Within ML-DFT (r2SCAN), orthorhombic ScZn2Al intermetallic (Amm2, no. 38) is found to have an estimated bandgap of 0.00 eV.